A fitted model's guesses for real and hypothetical materials (not calculations)

We ran ML-r2SCAN+rVV10 with HSE06 band edges on scandium(0001)/K-terminated cubic perovskite-type potassium magnesium fluoride (001) and found that its barrier height ΦBn is 2.25 eV. We ran ML-r2SCAN+rVV10 with HSE06 band edges on palladium(001)/hafnium oxide (210) (polar orthorhombic hafnia type) and found that its barrier height ΦBn is 3.30 eV. We ran ML-r2SCAN+rVV10 with HSE06 band edges on tin(100)/rhombohedral perovskite-type lanthanum aluminate (10−10) and found that its barrier height ΦBn is 1.58 eV. When iridium(111)/bixbyite-type yttrium oxide (110) is calculated with ML-r2SCAN+rVV10 with HSE06 band edges, the barrier height ΦBn is 2.86 eV.